Compound, Symmetry, Functional, Result
Ca8As5Cl, #82, ML-r2SCAN shifted to the HSE06 gap, refractive index at 589 nm 3.29
Ir6Al6Mg2Sr, #143, ML-r²SCAN, Young's modulus 144 GPa
Ga2Zn4Te5, #141, ML-r2SCAN+rVV10, cohesive energy with spin-orbit coupling 2.53 eV/atom
"Fm-3m magnesium oxide (100) with a P6_3/mmc rhodium monotelluride (10-10) overlayer, fit 2", -, ML-r2SCAN+rVV10, interface dipole 0.35 eV